Rough figures, taken from calculations and perturbed at random.

The table lists the approximate r²SCAN+rVV10 with HSE06 band edges barrier height for holes going from WSTe to PtSeS for the PtSeS/WSTe vdW heterojunction (remark: unreliable, as it has next to no gap; this method failed a lab check: barrier for holes) as about 1.77 eV.
This section concerns Al on Zr's site next to Ga on Zr's site in monoclinic ZrO2 (P21/c) (remark: the host may rearrange around Al_Zr–Ga_Zr(+2); the host may rearrange around Al_Zr–Ga_Zr(+1)), whose (2+/+) level relative to the valence band maximum in approximate hybrid DFT (HSE06) is 0.5 eV.
At the approximate r²SCAN+rVV10 with HSE06 band edges level, the p-type Schottky barrier for ML MoS$_{2}$ in contact with TiN (110) (remark: this method failed a lab check: a barrier's change between two contacts, against spectra) is about 1.77 eV.
Question: For the PtTe$_{2}$/Mo$_{0.75}$W$_{0.25}$Se$_{2}$ vdW heterojunction, what is the barrier height for electrons going from Mo$_{0.75}$W$_{0.25}$Se$_{2}$ to PtTe$_{2}$ in approximate r²SCAN+rVV10 with HSE06 band edges? Answer: about -0.26 eV.
The approximate DFT (r2SCAN) functional places the relative energy (Al site in bulk-like In$_{0.5}$Al$_{0.5}$As vs. main interface site) for Ga_Al or Ga_In at the In$_{0.5}$Al$_{0.5}$As/InP(001) interface (2D concentration of 1.43×10¹⁴ atoms per cm²) at about 0.08 eV.
What does approximate hybrid DFT (HSE06) give for the E$_{bind}$ (Fermi level at the host's own trapped hole's level, positive means attraction) of an yttrium–lanthanum defect pair (Y$_{Hf}$–La$_{Hf}$) in ordered Hf$_{0.5}$Zr$_{0.5}$O$_{2}$ (Pc, monoclinic, ordered alloy structure) (remark: the host may rearrange around La_Hf–Y_Hf(+2); the host may rearrange around La_Hf(+2); the host may rearrange around Y_Hf(+1))? about 0.97 eV.
